Read every value below as a machine-learned estimate of what the stated method would give, not as a calculation or measurement. Some random noise has been added.

Surrogate r2SCAN puts the segregation energy per dopant atom for an interstitial C atom at the plane of contact between HfGe2 and Ge(001) (remark: an idealized interface) at -3.3 eV.
What does surrogate r2SCAN give for the bulk-to-interface transfer energy (dopant energy at the best interface site minus that in the semiconductor) of one B atom in place of a host Si atom at the interface that SiGe(110) forms with Gd (remark: an idealized interface)? -0.22 eV.
Result for interstitial Li sitting between the amorphous In0.9P0.1O1.6 film and the Si(001) surface (remark: an idealized interface; a learned potential made the glass), surrogate r2SCAN level, dopant segregation energy (best interface site relative to the semiconductor interior, negative if the interface is preferred): -2.3 eV.
Applied to a single N atom replacing Si at an interface site in the Na/Si(001) stack (remark: an idealized interface), surrogate r2SCAN gives the segregation energy (dopant energy at the best interface site minus that inside the semiconductor) as about -2.21 eV.
